Calculated results with some random noise added

When a nearest-neighbor pair of substitutional germanium on the silicon sublattice and fluorine in place of one carbon atom in 4H-SiC is calculated with approximate HSE06, the neutral complex dissociation energy is 0.25 eV.

We ran approximate HSE06 on Ga on Sb's site next to a vacancy of Sb in zinc-blende GaSb (remark: Ga_Sb–v_Sb(0) may not be converged; Ga_Sb–v_Sb can rearrange into a lower defect; Ga_Sb(0) may not be converged; v_Sb can rearrange into a lower defect) and found that its binding energy with pair and constituents neutral is 0.63 eV.

When a complex of the V_O defect and the Sn monovacancy at nearest-neighbour separation in cassiterite (SnO2) is calculated with approximate HSE06 (remark: v_O–v_Sn(+2) can rearrange into a lower defect; the host may rearrange around v_O–v_Sn(+2); a lower state of v_O–v_Sn(+2) may be missing; v_O–v_Sn can rearrange into a lower defect; v_Sn(0) can rearrange into a lower defect; the host may rearrange around v_Sn(0); v_Sn can rearrange into a lower defect), the reaction energy gain for v_O(+2) + v_Sn(0) → v_O–v_Sn(+2) is 2.34 eV.

When the N-on-O substitution as a nearest neighbour of Cu at an interstitial site in alpha-quartz SiO2 (P3221) is calculated with approximate HSE06, the binding energy (positive if they attract) (N_O(0) + Cu_i(+2) → N_O–Cu_i(+2)) is 0.82 eV.